Machine-learning estimates, not calculations

Within ML-estimated r2SCAN+rVV10, C2/c ZrMo2O8(20-1) on I4/mmm Dy2O2Te(101) is found to have a work of separation per unit area of 1.15 J m-2.
a Ta5Si3(101)/PrMg(111) junction was studied in ML-estimated r2SCAN+rVV10, where its work of separation per unit area equals 2.92 J m-2.
the Co(0001)/fluorite-type NiSi2(110) interface was studied in ML-estimated r2SCAN+rVV10 (remark: this method has passed no lab check, and failed one on pairs that react), where its interface separation energy equals 4.07 J m-2.
a Ta4N5(100)/SrAgP(10-10) junction was studied in ML-estimated r2SCAN+rVV10 (remark: this method failed a lab check: work of separation), where its work of separation per unit area equals 1.05 J m-2.
Within ML-estimated r2SCAN+rVV10, a HfW2(111)/HoTl(111) junction is found to have a work of separation per unit area of 3.98 J m-2.
the Zr(0001)/N-terminated antiperovskite-type Ti3AlN(001) interface was studied in ML-estimated r2SCAN+rVV10 (remark: this method has passed no lab check, and failed one on pairs that react), where its interface separation energy equals 3.61 J m-2.
Within ML-estimated r2SCAN+rVV10, Pnma ZrGe(010) on F-43m ScPtSb(110) (remark: this method failed a lab check: work of separation) is found to have a work of separation per unit area of 2.05 J m-2.
Within ML-estimated r2SCAN+rVV10, RuAl(110) on AlPO4(10−12) (berlinite structure) (remark: this method failed a lab check: a work of adhesion's change between two substrates) is found to have an interface separation energy of 0.92 J m-2.